Surrogate-model predictions

| compound | functional | remark | result |
|---|---|---|---|
| Ca (001)/MgTiO3 (0001) | ML-estimated r2SCAN+rVV10 | this method failed a lab check: a work of adhesion's change between two substrates | interfacial cleavage energy 1.6 J/m2 |
| cubic LaPb3 (110)/trigonal SiO2 (10-11) | ML-estimated r2SCAN+rVV10 | this method failed a lab check: work of separation | work of separation (WoS) 2.2 J/m2 |
| cubic Pb (100)/cubic LaAlO3 (100) | ML-estimated r2SCAN+rVV10 | this method failed a lab check: work of separation | work of separation (WoS) 0.8 J/m2 |
| monoclinic CoGe (110)/tetragonal TiAl3 (001) | ML-estimated r2SCAN+rVV10 | - | work of separation (WoS) 3.7 J/m2 |
| Cmcm Fe3Al2Si4(001) on P4/mmm NbRu(101) | ML-estimated r2SCAN+rVV10 | - | work of separation (WoS) 4.1 J/m2 |
| tetragonal Nb5Te4 (110)/tetragonal Bi2O2Te (112) | ML-estimated r2SCAN+rVV10 | this method failed a lab check: work of separation | work of separation (WoS) 0.7 J/m2 |
| Pm-3m FeCo(110) on P63mc CdS(11-20) | ML-estimated r2SCAN+rVV10 | this method failed a lab check: work of separation | work of separation (WoS) 1.7 J/m2 |
| cubic PrHg (111)/cubic PdSb2 (111) | ML-estimated r2SCAN+rVV10 | - | work of separation (WoS) 2.7 J/m2 |